{"formula": "SnPtZn6", "sg": "P4/mmm", "xc": "ML-DFT-r2SCAN", "imaginary part of the dielectric constant due to interband transitions at 0.75 eV": 64}